Q: What does ML-DFT-r2SCAN give for Ta2MoTcNi2B4 (Pmm2)?
A: The elastic shear modulus is 187 GPa.

Task: estimate the ML-r²SCAN+rVV10 result for the (0001) surface of La2GeTe (R-3m).
Answer: work function 4.69 eV

Q: What does ML-r²SCAN+rVV10 with HSE06 band edges give for Ag(001) on YTaO4(−111) (M′-fergusonite structure)?
A: The electron Schottky barrier is 1.55 eV.

Task: estimate the ML-DFT-r2SCAN result for Y2MnRu3 (R-3m).
Answer: plasma frequency ω_p 3.55 eV

Q: What does an ML model of a dielectric-dependent hybrid with spin–orbit coupling give for the junction between β-Al2O3 and β-Al0.5In0.5GaO3 (substrate: β-Al0.25Ga1.75O3(001)) (remark: this method failed a lab check)?
A: The CBM of the second layer relative to the first layer is -1.86 eV.

Task: estimate the ML-r²SCAN+rVV10 result for amorphous Ti39Ge21Si21B19 oxide (remark: a learned potential made the glass).
Answer: mass density 3.07 g/cc

Q: What does ML-r²SCAN+rVV10 with HSE06 band edges give for the point defect Se_{Te} in SbSiTe3 (R-3) (defect formation energy minimized over growth conditions) (remark: further charges may be stable)?
A: The defect formation energy E^f for a mid-gap Fermi level is 0.10 eV.

Q: What does ML-DFT-r2SCAN give for CaCo2Ge2 (I4/mmm)?
A: The bulk modulus K is 93 GPa.

Task: estimate the ML-r²SCAN, quasi-harmonic to first order result for Sc3Ir4Al (P4/mmm).
Answer: average linear CTE at room temperature (r2SCAN) 7.8 10⁻⁶/K

Q: What does ML-DFT-r2SCAN give for a neutral Mn vacancy in Mn2Pd3Sn (C2/m) (Mn-rich)?
A: The defect formation energy is 1.15 eV.

Task: estimate the ML-r²SCAN with hybrid band edges result for the a-Tb0.9Nb0.1Te1.6/4H-SiC heterojunction (remark: a learned potential made the glass; this method failed a lab check; 4f levels left out).
Answer: conduction-edge offset (barrier for electrons) 0.15 eV

Task: estimate the ML-DFT-r2SCAN result for the (10-1) face of Zn3WO6 (P21/c).
Answer: surface energy σ 0.96 J m⁻²

Q: What does ML-DFT-HSE06 give for Ca2YVO6 (Cmc21)?
A: The total (electronic + ionic) dielectric constant is 10.7.

Q: What does an ML model of the study of a defect (r²SCAN+rVV10, against HSE06's band edges) give for the point defect Bi_{As} in As2Te2S (R-3m) (remark: further charges may be stable)?
A: The E_f(defect) at E_F = (E_V + E_C)/2 for the most favorable chemical potentials is 0.23 eV.

Q: What does ML-r²SCAN+rVV10 give for Cmcm Zr3AlN(001) on I4/mmm NbPd3(001) (remark: this method failed a lab check)?
A: The work of separation (WoS) is 3.99 J m⁻².

Task: estimate the ML-r²SCAN+rVV10 result for cubic CdS(110) deposited on cubic TiN(100) (remark: this method failed a lab check).
Answer: work of separation (WoS) 0.77 J m⁻²

Q: What does ML-r²SCAN+rVV10 with HSE06 band edges give for a tetragonal ZrSiSe(001) contact on cubic CaO(100), lattice match 2 (remark: this method failed a lab check)?
A: The electron Schottky barrier is 4.41 eV.

Task: estimate the ML-DFT-r2SCAN result for the ZrCr/a-Al2O3 interface (remark: a learned potential made the glass; this method failed a lab check).
Answer: effective work function (EWF) 3.60 eV

Task: estimate the ML-HSE06 with spin–orbit coupling result for the junction between In0.8125Al0.1875As0.875Sb0.125 and InGaSb (In content 25%) (substrate: GaSb(110)) (remark: this method failed a lab check).
Answer: VBM of the first layer relative to the second layer -0.66 eV

Task: estimate the ML model of a learned potential result for amorphous Si90Sc10 oxide.
Answer: mass density 2.27 g/cc

Q: What does ML-DFT-r2SCAN give for BaPdCd (P4/nmm)?
A: The mean linear CTE at room temperature is 18.3 10⁻⁶/K.

Task: estimate the ML-r²SCAN+rVV10 with HSE06 band edges result for a film of V(110) on quartz-type GeO2(0001).
Answer: electron Schottky barrier 0.80 eV

Q: What does ML-DFT-r2SCAN give for Ca2Mo2N5 (Pmm2)?
A: The elastic shear modulus is 47.9 GPa.

Task: estimate the ML model of a dielectric-dependent hybrid with spin–orbit coupling result for the junction between Ba0.5Sr0.5TiO3 and SrZrO3 (substrate: Sr0.5Ca0.5TiO3(001)) (remark: this method failed a lab check).
Answer: CBM of the second layer relative to the first layer 1.80 eV